# A fitted model's guesses for possibly hypothetical materials (not calculations)

amorphous Nb69La31 oxide / ML-r2SCAN+rVV10 (remark: a learned potential made the glass) / Young's modulus 72 GPa
a-Mo–Al–Si (51 at.% Mo, 22 at.% Al and 27 at.% Si) / ML-r2SCAN meta-GGA (remark: a learned potential made the glass; the modulus is about 15% above a fully relaxed glass's) / Young's modulus 190 GPa
amorphous W79H21 at 1.898 g/cm³ / ML-r2SCAN+rVV10 (remark: a learned potential made the glass) / Young's modulus 206 GPa
non-crystalline TiSiTaOx (Ti:Si:Ta = 48:40:12) / ML-r2SCAN+rVV10 (remark: a learned potential made the glass) / Young's modulus 80 GPa
non-crystalline YZrHfOx (Y:Zr:Hf = 55:28:17) / ML-r2SCAN+rVV10 (remark: a learned potential made the glass) / Young's modulus 127 GPa
non-crystalline Si-Y-O-N (cation ratio Si:Y = 87:13, N/(N+O) = 0.75) / ML-r2SCAN+rVV10 (remark: a learned potential made the glass) / Young's modulus 190 GPa
non-crystalline Y-Hf-O-N (cation ratio Y:Hf = 57:43, N/(N+O) = 0.39) / ML-r2SCAN+rVV10 (remark: a learned potential made the glass) / Young's modulus 124 GPa
non-crystalline YAlPOx (Y:Al:P = 50:44:6) / ML-r2SCAN+rVV10 (remark: a learned potential made the glass) / Young's modulus 115 GPa
non-crystalline magnesium aluminum indium oxide (Al/(Mg+Al+In) = 0.2, In/(Mg+Al+In) = 0.04) / ML-r2SCAN+rVV10 (remark: a learned potential made the glass) / Young's modulus 128 GPa
non-crystalline Si-Mg-O-N (cation ratio Si:Mg = 63:37, N/(N+O) = 0.13) / ML-r2SCAN+rVV10 (remark: a learned potential made the glass) / Young's modulus 104 GPa
non-crystalline In–Si–Te (19 at.% In, 42 at.% Si and 39 at.% Te) / ML-r2SCAN+rVV10 (remark: a learned potential made the glass) / Young's modulus 36.6 GPa
a-Fe–Zr–B (75 at.% Fe, 6 at.% Zr and 19 at.% B) / ML-r2SCAN meta-GGA (remark: a learned potential made the glass; the modulus is about 15% above a fully relaxed glass's) / Young's modulus 161 GPa
non-crystalline Si-Sr-B-O-N (cation ratio Si:Sr:B = 75:19:6, N/(N+O) = 0.59) / ML-r2SCAN+rVV10 (remark: a learned potential made the glass) / Young's modulus 122 GPa
non-crystalline ScZnSiOx (Sc:Zn:Si = 72:19:9) / ML-r2SCAN+rVV10 (remark: a learned potential made the glass) / Young's modulus 125 GPa
non-crystalline ZnAlInOx (Zn:Al:In = 50:40:10) / ML-r2SCAN+rVV10 (remark: a learned potential made the glass) / Young's modulus 109 GPa
non-crystalline SnBiBaOx (Sn:Bi:Ba = 44:32:24) / ML-r2SCAN+rVV10 (remark: a learned potential made the glass) / Young's modulus 58 GPa
amorphous Ga39Si27Zn25In9 oxide / ML-r2SCAN+rVV10 (remark: a learned potential made the glass) / Young's modulus 89 GPa
non-crystalline N:H (48 at.% H, ρ = 1.821 g/cm³) / ML-r2SCAN+rVV10 (remark: a learned potential made the glass) / Young's modulus 65 GPa
non-crystalline Si–As–Te (21 at.% Si, 30 at.% As and 49 at.% Te) / ML-r2SCAN+rVV10 (remark: a learned potential made the glass) / Young's modulus 19.2 GPa
amorphous Y96As4 oxide / ML-r2SCAN+rVV10 (remark: a learned potential made the glass) / Young's modulus 111 GPa
non-crystalline Ti–Te–Se (8 at.% Ti, 13 at.% Te and 79 at.% Se) / ML-r2SCAN+rVV10 (remark: a learned potential made the glass) / Young's modulus 15.2 GPa
amorphous Hf68Ti22Pt10 oxide / ML-r2SCAN+rVV10 (remark: a learned potential made the glass) / Young's modulus 138 GPa
non-crystalline Ge–Si–Se (2 at.% Ge, 9 at.% Si and 89 at.% Se) / ML-r2SCAN+rVV10 (remark: a learned potential made the glass) / Young's modulus 11.6 GPa
a-Fe–Y–Si (72 at.% Fe, 21 at.% Y and 7 at.% Si) / ML-r2SCAN meta-GGA (remark: a learned potential made the glass; the modulus is about 15% above a fully relaxed glass's) / Young's modulus 91 GPa
non-crystalline zirconium silicon lanthanum oxide (Si/(Zr+Si+La) = 0.13, La/(Zr+Si+La) = 0.11) / ML-r2SCAN+rVV10 (remark: a learned potential made the glass) / Young's modulus 121 GPa
a-Co–Fe–B (69 at.% Co, 10 at.% Fe and 21 at.% B) / ML-r2SCAN meta-GGA (remark: a learned potential made the glass; the modulus is about 15% above a fully relaxed glass's) / Young's modulus 182 GPa
non-crystalline AlTaCaOx (Al:Ta:Ca = 71:21:8) / ML-r2SCAN+rVV10 (remark: a learned potential made the glass) / Young's modulus 130 GPa
amorphous Zr39Hf35Al15Ti11 oxide / ML-r2SCAN+rVV10 (remark: a learned potential made the glass) / Young's modulus 141 GPa
non-crystalline Ge–Si–B (12 at.% Ge, 72 at.% Si and 16 at.% B) / ML-r2SCAN meta-GGA (remark: a learned potential made the glass; the modulus is about 15% above a fully relaxed glass's) / Young's modulus 101 GPa
non-crystalline Ge–Sb–Te (17 at.% Ge, 39 at.% Sb and 44 at.% Te) / ML-r2SCAN+rVV10 (remark: a learned potential made the glass) / Young's modulus 24.9 GPa
amorphous Al70Co21Ni9 oxynitride with 93% N / ML-r2SCAN+rVV10 (remark: a learned potential made the glass) / Young's modulus 199 GPa
non-crystalline SiBCN (atomic ratio Si:B:C:N = 24:18:48:10, ρ = 2.850 g/cm³) / ML-r2SCAN+rVV10 (remark: a learned potential made the glass) / Young's modulus 317 GPa